Neural-network predictions for possibly hypothetical materials (not calculations).

According to ML-r²SCAN+rVV10, LuSbSe3 in No. 15 has a formation energy from the elements of -1.2 eV/atom.
According to ML-r²SCAN+rVV10, amorphous Ti52Ge37La11 oxide (remark: a learned potential made the glass) has a volumetric mass density of 4.3 g/cc.
At the ML-HSE06 level, a nitrogen atom occupying an oxygen lattice site in CuScO2 in No. 166 (remark: further charges may be stable) shows a (0/-) thermodynamic transition level above the valence band edge of 0.6 eV.
At the ML-r²SCAN+rVV10 level, Pb2Mn3O2(TaO3)2(SeO3)2 in No. 36 shows a mh of 12 m_e.
At the ML-r2SCAN level, a-Si23.9Al10.7Sc2.2O55.7N7.6 (remark: a learned potential made the glass) shows a formation energy per atom (ΔEf) of -2.7 eV/atom.
At the ML-r²SCAN+rVV10 with HSE06 band edges level, I41/amd YSi2(001) on I4/mmm OsAl2(001) (remark: this method failed a lab check) shows a barrier height ΦBn of 0.3 eV.
According to ML-r²SCAN+rVV10, B6H17KO2P2 in No. 2 has a mh of 11 m_e.
According to ML-r2SCAN, the Mg2CaO4(001) surface in No. 91 has an ionization energy of 4.7 eV.
According to ML-r²SCAN+rVV10, a-Hf23.8Ca21.1O28.1N27 (remark: a learned potential made the glass) has an elastic modulus of 104 GPa.
At the ML-r2SCAN level, the PtSc6N4(112) surface in No. 139 shows a surface formation energy of 1.5 J/m².
At the ML-r²SCAN+rVV10 level, the ordered CdTe0.5S0.5(010) surface in No. 8 shows a surface formation energy of 0.4 J/m².
According to ML-r2SCAN, the W11Sc4(10-1) surface in No. 2 has a surface formation energy of 2.6 J/m².
At the ML-r²SCAN+rVV10 level, a-SrSe (atomic ratio Sr:Se = 12:88) (remark: a learned potential made the glass) shows a volumetric mass density of 4.4 g/cc.
According to ML-r²SCAN+rVV10, the cubic perovskite RbMgCl3(210) surface has a surface formation energy of 0.4 J/m².
At the ML-r²SCAN+rVV10 with HSE06 band edges level, monolayer ZrNCl on In(001) (remark: this method failed a lab check) shows a barrier height ΦBn of 0.2 eV.
At the ML-r2SCAN level, the (100) surface of RuSbTe in P21/c (from the bulk band edges) shows an ionization energy of 5.0 eV.